Approximate values: calculated results with some random noise added.

As for the AlGaP (25% Al)/GaP interface, pseudomorphic on GaAs0.125P0.875(001), the valence band discontinuity ΔE_v (positive if higher in Al0.25Ga0.75P) with approximate HSE06 + SOC comes out at about -0.08 eV.
In this work, the valence band discontinuity ΔE_v (positive if higher in Al0.1875Ga0.8125Sb) for the AlGaSb (18.75% Al)/GaSb interface, pseudomorphic on GaSb(001) at the approximate HSE06 + SOC level is about 0.08 eV.
Based on approximate HSE06 + SOC, the valence band discontinuity ΔE_v (positive if higher in In0.9375Ga0.0625P) for the InGaP (93.75% In)/ZnCdSe (43.75% Zn) interface, pseudomorphic on InP(110) is estimated at about 0.25 eV.
For the valence band discontinuity ΔE_v (positive if higher in Al0.8125Ga0.1875As0.6875Sb0.3125) of Al0.8125Ga0.1875As0.6875Sb0.3125/In0.75Ga0.25P0.875Sb0.125 on InP(001), approximate HSE06 + SOC yields 0.42 eV.
Going by approximate HSE06 + SOC, the valence band discontinuity ΔE_v (positive if higher in GaSb) for GaSb/In0.1875Al0.8125As0.125Sb0.875 on GaSb(001) should be about 0.18 eV.
Evaluating the valence band discontinuity ΔE_v (positive if higher in In0.5Ga0.5As0.3125P0.6875) for the In0.5Ga0.5As0.3125P0.6875/ZnSSe (62.5% Se) interface, pseudomorphic on Ge(110) with approximate HSE06 + SOC gives 0.62 eV.
For the Al0.875Ga0.125As0.875Sb0.125/GaAs interface, pseudomorphic on GaAs(001), the approximate HSE06 + SOC valence band discontinuity ΔE_v (positive if higher in Al0.875Ga0.125As0.875Sb0.125) is about -0.05 eV.
For the KSbO3/Ba0.5Pb0.5Hf0.25Ti0.75O3 interface, pseudomorphic on SrTiO3(001), approximate dielectric-dependent hybrid + SOC gives the valence band discontinuity ΔE_v (positive if higher in KSbO3) as -1.32 eV.
This section concerns the CaZr0.25Ti0.75O3/La0.5Bi0.5GaO3 interface, pseudomorphic on K0.5Na0.5TaO3(001), whose valence band discontinuity ΔE_v (positive if higher in CaZr0.25Ti0.75O3) in approximate dielectric-dependent hybrid + SOC is about -0.74 eV.
The approximate HSE06 + SOC result for the valence band discontinuity ΔE_v (positive if higher in AlP) of AlP/In0.8125Al0.1875As0.25P0.75 on GaAs(001) is about -0.4 eV.
This section concerns Zn0.1875Mg0.8125S0.1875Se0.8125/ZnS0.3125Se0.125Te0.5625 on InP(001), whose valence band discontinuity ΔE_v (positive if higher in Zn0.1875Mg0.8125S0.1875Se0.8125) in approximate HSE06 + SOC is -1.28 eV.
The valence band discontinuity ΔE_v (positive if higher in Ba0.5Ca0.5Zr0.5Hf0.5O3) for the Ba0.5Ca0.5Zr0.5Hf0.5O3/KTaO3 interface, pseudomorphic on Ba0.5Ca0.5Zr0.5Hf0.5O3(001), according to approximate dielectric-dependent hybrid + SOC, is about -0.47 eV.
